Surrogate-model predictions

{"compound": "3C-SiC", "system": "substitutional As on the C sublattice diffusing with a C vacancy in the +1 charge state", "method": "estimated r2SCAN", "energy barrier for diffusion (excluding formation) [eV]": 5.7}